Estimated by a model fitted to DFT

ML-predicted HSE06 gives S migration by the interstitial mechanism in HfO2 [Pca21] (polar orthorhombic, charge 0) a migration barrier of 1.05 eV.